Rough figures, taken from calculations and perturbed at random

When a Hf vacancy defect complexed with Ti at the Hf position in o-HfO₂ (Pca2₁, #29) is calculated with approximate DFT-HSE06 (remark: Ti_Hf–v_Hf(+2) can rearrange into a lower defect; the host may rearrange around Ti_Hf–v_Hf(+2); the host may rearrange around Ti_Hf–v_Hf(0); Ti_Hf–v_Hf can rearrange into a lower defect), the transition level above valence band (+2/0) is 0.78 eV.